Compound; Space group; System; Functional; Remark; Result
Cu2GeBSe3Br(120) surface; Pmn21; -; ML-r²SCAN; -; ionization potential 5.08 eV
Ta11W5Bi(101) surface; P4/nmm; -; ML-r²SCAN; -; specific surface energy 2.53 J m-2
Cs9CaYHg2Cl18; P4mm; -; ML-r2SCAN+rVV10; -; electron effective mass m* 0.76 m_e
TlHoTe4; P4/nbm; neutral Te vacancy, Te-rich; ML-r2SCAN+rVV10; -; E_f 0.90 eV
InVO4; Cmcm; V vacancy; ML-HSE06; further charges may be stable; (0/-) charge transition level above the VBM 2.80 eV
ZnP2F12; P-1; -; ML-HSE06; -; predicted bandgap energy 9.05 eV
Ba2PtPb(100) surface; Cmcm; -; ML-RPBE; -; RPBE Ead(CO) -1.00 eV
Mn2Al9; P21/c; -; ML-r²SCAN; -; ΔHf -0.10 eV per atom
Hg0.6875Cd0.3125Te/Hg0.5625Mg0.4375Te on CdTe(110); -; -; ML-HSE06+SOC; this method failed a lab check; valence band offset Ev(Hg0.6875Cd0.3125Te) − Ev(Hg0.5625Mg0.4375Te) 0.33 eV
MgZnOTe; P63mc; (21-30) surface; ML-r²SCAN; -; ionization potential 5.09 eV
Cmce Bi2TeO6(111) on F-43m InP(111)B; -; -; ML-r2SCAN+rVV10; this method failed a lab check; work of separation 1.46 J m-2
Sr2AlIn4BiSe15; P1; -; ML-r²SCAN; -; ΔHf -0.83 eV per atom
C8H4Cl2N2; C2/c; -; ML-HSE06; -; predicted bandgap energy 4.04 eV
TeO3; P3121; -; ML-HSE06 with spin-orbit coupling; -; predicted bandgap energy 2.91 eV
AsSb3S6(10-1) surface; P21/m; from the bulk band edges; ML-r2SCAN+rVV10; -; ionization potential 5.32 eV
Ca(111) on LaAlO3(10−10) (rhombohedral perovskite structure); -; -; ML-r2SCAN+rVV10; this method failed a lab check; work of separation 1.26 J m-2
a-Si0.6Al0.22Ge0.09B0.09O0.81N0.69; -; -; ML-r2SCAN with HSE06's shift; "a learned potential made the glass; this method failed a lab check"; predicted Tauc-plot optical bandgap 4.73 eV
AgSiAcO4; I-4; -; ML-r²SCAN; -; total (electronic + ionic) dielectric constant 13.2
Nb3Hf in contact with amorphous zirconia; -; -; ML-r²SCAN; "a learned potential made the glass; this method failed a lab check"; effective work function 3.84 eV
amorphous Si44Al30Y26 oxynitride with 10% N; -; -; an ML model of a learned potential; -; density ρ 3.35 g/cm3
barium titanate/La0.5Bi0.5In0.5Lu0.5O3 heterostructure (substrate: BaSn0.5Ti0.5O3(001)); -; -; an ML model of a dielectric-dependent hybrid+SOC; this method failed a lab check; valence band offset Ev(BaTiO3) − Ev(La0.5Bi0.5In0.5Lu0.5O3) -0.65 eV
Sr-terminated orthorhombic perovskite-structured strontium hafnate (010)/bismuth (0001) interface; -; -; ML-r2SCAN+rVV10 with HSE06 band edges; -; barrier height ΦBn 3.57 eV
CdZnSb2; Pca21; zinc interstitial, growth conditions most conducive to defect formation; ML-r2SCAN with HSE06 band edges; further charges may be stable; defect formation energy at mid-gap 1.34 eV
amorphous SiO2–HfO2 dielectric stack incorporating a layer of Sm–Ge–O with cation fractions of 50% Sm and 50% Ge; -; -; ML-r²SCAN; "a learned potential made the glass; this method failed a lab check; the HfO2 is largely crystalline"; ΔVth -0.264 V